PaCl$_5$ (110)/La$_2$Zr$_2$O$_7$ (110) interface / ML-r²SCAN+rVV10 with HSE06 band edges / valence band offset (PaCl$_5$ relative to La$_2$Zr$_2$O$_7$) -0.74 eV
K$_2$PdCl$_4$ (201)/GaP (100) interface / ML-r²SCAN+rVV10 with HSE06 band edges / valence band offset (K$_2$PdCl$_4$ relative to GaP) -2.24 eV